About these data: all values are estimated by a machine-learned model of the named method and are neither calculated nor measured. Some random noise has been added.

Within ML-estimated HSE, the E_bind for neutral pair from neutral constituents (positive means attraction) for a vacancy of Zr next to In on Zr's site in monoclinic ZrO2 (P21/c) comes to about -0.2 eV.
Evaluating the interfacial work of separation (both surfaces relaxed, impurity retained by the one that binds it more strongly) for Al3Sc (111) deposited over titanium at a coverage of 0.62 ML on B-terminated HfB2 (0001) (remark: not checked against measurements) with ML-estimated r²SCAN gives 3.45 J/m2.
ML-estimated r²SCAN | an interstitial carbon atom at the interface that Si (110) forms with Y (remark: an idealized interface) | energy of segregation (dopant at the optimal interface site minus dopant in the semiconductor) | about -2.0 eV
Here the complex binding energy (positive means attraction) for neutral pair from neutral constituents for Pt on Ge's site next to interstitial Li in zinc-blende SiGe (F-43m, an ordered alloy) is given by ML-estimated HSE as 1.8 eV.
Next is substitutional indium on the Si site sitting between the Sn (white tin) film and the SiGe (110) surface (remark: an idealized interface), where ML-estimated r²SCAN puts the energy of segregation (dopant at the optimal interface site minus dopant in the semiconductor) at -0.7 eV.
What does ML-estimated HSE give for the binding energy of the complex (neutral defects, isolated defects minus complex) of Sc on Si's site next to interstitial C in diamond cubic Si (Fd-3m)? about 2.9 eV.
For interstitial Cl next to interstitial vanadium in zinc-blende CdTe (F-43m), the E_bind (neutral pair from neutral constituents, positive means attraction) expected from ML-estimated HSE is 2.47 eV.
ML-estimated HSE predicts the binding energy for neutral defects (energy released on pairing) for silicon-site nitrogen neighboring nitrogen at an interstitial site in zinc-blende GeSi (atomically ordered alloy) to be 1.5 eV.
At the ML-estimated HSE level, the binding energy (positive if they attract) (between neutral defects) for W on Ti's site next to interstitial Zr in rutile TiO2 (P42/mnm) is 0.7 eV.
In the ML-estimated HSE description of the Nb_Ge–Ru_i center in zincblende SiGe (No. 216, long-range-ordered alloy), the binding energy Eb (neutral pair from neutral constituents, energy released on pairing) is 1.69 eV.
Result for Pt (111)/Ni2B (101) with boron at 3/4 monolayer coverage between film and substrate (remark: not checked against measurements), ML-estimated r²SCAN level, interfacial work of separation: about 3.5 J/m2.
In the ML-estimated r²SCAN description of an overlayer of Rh (001) on SnO2 (110) with a sheet density of 7.0e14 nitrogen atoms per cm² at the buried interface (remark: not checked against measurements), the relaxed separation work (lower of the values for leaving the impurity on the film or on the substrate) is about 0.6 J/m2.
